# Predictions of a model fitted to DFT for real and hypothetical materials

[ML-hybrid DFT (HSE06)] CsSe2Ir in Fm-3m, #225: electronic contribution to the dielectric constant = 8
[ML-hybrid DFT (HSE06)] BaCu2O3 in Cmmm, #65: estimated band-gap energy = 3.0 eV
[ML-r²SCAN with HSE06's shift] a-Ga0.2Ag0.08Te0.72 (remark: a learned potential made the glass; this method failed a lab check): estimated Tauc gap energy ET = 0.6 eV
[ML-DFT (r2SCAN)] CaGeZrO5 in C2/c, #15: electron effective mass m* = 0.6 m0
[ML-HSE06 + spin-orbit coupling] Al0.6875Ga0.3125Sb/Cd0.6875Mg0.3125Se0.875Te0.125 on InP0.5625Sb0.4375(001) (remark: this method failed a lab check): CBM of Cd0.6875Mg0.3125Se0.875Te0.125 relative to Al0.6875Ga0.3125Sb = -0.9 eV
[ML-DFT (r2SCAN)] Zr3W on amorphous HfO2 with 2 O/nm² between them (remark: a learned potential made the glass): unrelaxed work of separation = 3.6 J m⁻²
[an ML model of a dielectric-dependent hybrid + spin-orbit coupling] β-Al0.25In0.5Ga1.25O3/β-In0.25Al0.75GaO3 heterojunction, coherently strained to (001)-oriented β-Al0.75In0.25GaO3 (remark: this method failed a lab check): CBM of β-Al0.75In0.25GaO3 relative to β-Al0.25In0.5Ga1.25O3 = 0.6 eV
[ML-DFT (r2SCAN)] a-Hf0.44As0.09Te0.47 (remark: a learned potential made the glass): static dielectric constant = 19